the HfAl₃/InAlAs₂(001) interface was studied in ML-r2SCAN with HSE06 band edges (remark: this method failed a lab check), where its electron barrier equals 0.40 eV.
the YCu₅/CdZnTe₂(110) interface was studied in ML-r2SCAN with HSE06 band edges (remark: this method failed a lab check), where its electron barrier equals 0.33 eV.
the ScPd₃/AlN(101̄0) interface was studied in ML-r2SCAN with HSE06 band edges (remark: this method failed a lab check), where its electron barrier equals 2.67 eV.
the CoSn₂/ZnO(101̄0) interface was studied in ML-r2SCAN with HSE06 band edges (remark: this method failed a lab check), where its electron barrier equals -0.02 eV.
W2B on diamond(110) was studied in ML-r2SCAN with HSE06 band edges (remark: this method failed a lab check), where its electron barrier equals 4.30 eV.
the HfSi/F-terminated diamond(111) interface was studied in ML-r2SCAN with HSE06 band edges (remark: this method failed a lab check), where its electron barrier equals 0.59 eV.
the Zr₂Ag/diamond(001) interface was studied in ML-r2SCAN with HSE06 band edges (remark: this method failed a lab check), where its electron barrier equals 4.00 eV.
Ta2Ni on BeTe(001) was studied in ML-r2SCAN with HSE06 band edges (remark: this method failed a lab check), where its electron barrier equals 2.05 eV.
Within ML-r2SCAN with HSE06 band edges, the Mo₂C/ZnO(0001) interface (remark: this method failed a lab check) is found to have an electron barrier of -0.17 eV.
the VRh/ZnS(001) interface was studied in ML-r2SCAN with HSE06 band edges (remark: this method failed a lab check), where its electron barrier equals 1.11 eV.
Within ML-r2SCAN with HSE06 band edges, the Pt₂Ge/SiGe(110) interface (remark: this method failed a lab check) is found to have an electron barrier of 0.84 eV.
the PtTe₂/InAlP₂(110) interface was studied in ML-r2SCAN with HSE06 band edges (remark: this method failed a lab check), where its electron barrier equals 1.23 eV.
Within ML-r2SCAN with HSE06 band edges, the NiZn/c-BN(001) interface (remark: this method failed a lab check) is found to have an electron barrier of 3.35 eV.
Within ML-r2SCAN with HSE06 band edges, the MnSi/diamond(110) interface (remark: this method failed a lab check) is found to have an electron barrier of 4.29 eV.
Within ML-r2SCAN with HSE06 band edges, the LaS/GaSb(001) interface (remark: this method failed a lab check) is found to have an electron barrier of 0.43 eV.
Within ML-r2SCAN with HSE06 band edges, the LaGa₂/InGaP₂(110) interface (remark: this method failed a lab check) is found to have an electron barrier of 0.74 eV.